Rough figures, taken from calculations and perturbed at random

Q: What does approximate HSE06 give for the first-neighbour pair formed by an empty Al lattice site and Hf at a site normally held by Al in rhombohedral LaAlO3 in R-3c (remark: the host may rearrange around Hf_Al–v_Al(+2); the host may rearrange around v_Al(+1))?
A: The binding energy of the +2 complex is 0.29 eV.

Task: estimate the approximate HSE06 result for the V_Ge-H_i pair in germanium.
Answer: binding energy, neutral complex from neutral partners 2.06 eV

Task: estimate the approximate HSE06 result for vacancy-assisted S on Si sites (with V_Si) with charge 0 in SiC in F-43m (3C, unpaired electrons: 2).
Answer: rate-limiting migration barrier (in all three dimensions) 4.52 eV

Task: estimate the approximate HSE06 result for In on Ga's site next to P on N's site in wurtzite GaN.
Answer: binding energy associated with In_Ga(0) + P_N(+1) + h⁺ → In_Ga–P_N(+2) 0.04 eV

Task: estimate the approximate HSE06 result for the N_As-Li_i complex in zinc-blende GaAs in F-43m.
Answer: binding energy (Fermi level at the valence band's top) -0.16 eV

Task: estimate the approximate r2SCAN result for Sr_Hf + V_Hf complex [-6] in HfO2 in Pca21 (polar orthorhombic).
Answer: hopping barrier for long-range diffusion (along [0 0 1]) 2.94 eV

Task: estimate the approximate HSE06 result for one Al atom in place of a host Sn atom adjacent to In substituting for Sn in rutile SnO2 (remark: the host may rearrange around Al_Sn–In_Sn(+1)).
Answer: binding energy (positive if they attract) (Al_Sn(+1) + In_Sn(0) → Al_Sn–In_Sn(+1)) 1.11 eV

Task: estimate the approximate HSE06 result for Si_i with charge +4 in In2O3 (bixbyite).
Answer: migration energy (in all three dimensions) 2.83 eV

Task: estimate the approximate HSE06 result for migration of interstitial Al in Y2O3 in Ia-3 (bixbyite, charge +3).
Answer: energy barrier for diffusion (excluding formation) (in all three dimensions) 2.14 eV

Task: estimate the approximate HSE06 result for the C_N substitutional defect with Ti substituting for Al as its nearest neighbour in wurtzite AlN.
Answer: binding energy of the pair in charge state +1 0.13 eV

Q: What does approximate HSE06 give for the La interstitial in charge state +3 in GaSb in F-43m (zinc-blende)?
A: The activation energy for migration (in all three dimensions) is 1.38 eV.

Q: What does approximate HSE06 give for a B_Si substitution next to an extra, interstitial H atom in zinc-blende SiGe (an ordered alloy) (remark: B_Si–H_i(0) can rearrange into a lower defect; B_Si(-1) can rearrange into a lower defect)?
A: The binding energy (positive if they attract) (between neutral defects) is 1.79 eV.

Q: What does approximate r2SCAN give for Pd_Zr bound to a nearest-neighbour Zr vacancy in ZrN (rock-salt)?
A: The diffusion barrier (in all three dimensions) is 2.41 eV.

Q: What does approximate HSE06 give for the 1NN complex of a single F interstitial with the Si_Zr substitutional defect in baddeleyite (ZrO2) (remark: Si_Zr–F_i(+1) can rearrange into a lower defect; Si_Zr–F_i can rearrange into a lower defect; the host may rearrange around Si_Zr–F_i(+1); the host may rearrange around Si_Zr–F_i(+2))?
A: The +2/+1 level, VBM-referenced is 0.41 eV.

Q: What does approximate HSE06 give for Cu on Zn's site next to Na on Zn's site in wurtzite ZnO (remark: a level of Na_Zn may be missing)?
A: The binding energy (positive if they attract) (Cu_Zn(0) + Na_Zn(-1) → Cu_Zn–Na_Zn(-1)) is 0.1 eV.

Q: What does approximate HSE06 give for Al on Ti's site next to a vacancy of Sr in tetragonal SrTiO3 (remark: sensitive to the host's soft mode; the perfect host can distort, which the reference lacks; the host may rearrange around Al_Ti–v_Sr(0); the host may rearrange around v_Sr(0))?
A: The complex binding energy, Al_Ti(0) + v_Sr(0) → Al_Ti–v_Sr(0) is 0.34 eV.

Q: What does approximate HSE06 give for the Al_B-V_N complex in h-BN?
A: The neutral-state association energy is 3.4 eV.

Q: What does approximate HSE06 give for the Si-on-Ga substitution directly beside a vacant In site in In0.5Ga0.5As, with In and Ga in alternate (001) planes (the real alloy is mostly random) (remark: Si_Ga–v_In(-2) can rearrange into a lower defect; Si_Ga–v_In can rearrange into a lower defect; v_In can rearrange into a lower defect)?
A: The binding energy (positive if they attract) (Si_Ga(+1) + v_In(-2) + e⁻ → Si_Ga–v_In(-2)) is 0.66 eV.

Task: estimate the approximate HSE06 result for the N-on-O substitution paired with C substituting for O at nearest-neighbour distance in α-quartz SiO2 (remark: C_O–N_O(-1) has rearranged away from the named sites; C_O–N_O(-1) may not be converged; C_O–N_O(-3) may not be converged).
Answer: thermodynamic -1/-3 level above the valence band 6.29 eV

Task: estimate the approximate HSE06 result for germanium in place of one aluminum atom beside fluorine on the oxygen site in α-Al2O3.
Answer: position of the +2/0 level above the VBM 3.76 eV

Q: What does approximate r2SCAN give for manganese migration by the interstitial mechanism in Ga2O3 in C2/m (β-phase, charge +2, unpaired electrons: 5)?
A: The energy barrier for diffusion (excluding formation) (along [0 1 0]) is 0.45 eV.

Task: estimate the approximate HSE06 result for a N atom occupying an O site in bixbyite Sc2O3.
Answer: 0/-1 ionization level above the VBM 2.18 eV

Q: What does approximate HSE06 give for the nearest-neighbour pair of O on the C sublattice and the V_C defect in C in Fd-3m?
A: The binding energy of the pair in charge state +2 is 4.52 eV.

Q: What does approximate HSE06 give for the first-neighbour pair formed by the Cl interstitial and Ge on the Si sublattice in Si-I?
A: The binding energy (positive if they attract) (Fermi level at the valence band's top) is -0.36 eV.